Estimated by a model fitted to DFT

compound; space group; system; functional; result
wurtzite AlN; P63mc; C on N's site next to P on N's site; ML-HSE06; binding energy for E_F pinned at the conduction band's bottom 0.07 eV
4H-SiC; -; Al on Si's site next to In on C's site; ML-estimated HSE06; fixed-charge binding energy for Al_Si(-1) + In_C(+2) → Al_Si–In_C(+1) 1.52 eV
zinc-blende SiGe; F-43m; complex of Fe at an interstitial site and B on the Si sublattice at nearest-neighbour separation, an ordered alloy; ML-predicted HSE06; binding energy of the 0 complex 0.53 eV
monoclinic ZrO2; -; P on Zr's site next to Re on Zr's site; ML-HSE06; complex binding energy for total charge -3 0.39 eV
alpha-quartz SiO2; P3221; As_O-Cu_i complex; ML-predicted HSE06; neutral-state association energy 4.62 eV
anatase TiO2; -; 1NN complex of the I_O substitutional defect with Li at an interstitial site; ML-estimated HSE06; complex binding energy with E_F at the host's own trapped hole's level -0.25 eV
wurtzite ZnO; -; Ni_Zn-Mn_i pair; estimated HSE06; binding energy of the complex formed via Ni_Zn(0) + Mn_i(0) → Ni_Zn–Mn_i(0) 0.44 eV
zinc-blende ZnSe; -; nearest-neighbor pair of Re replacing a Zn atom and Mn on the Zn site; ML-estimated HSE06; pair binding energy at total charge 0 0.58 eV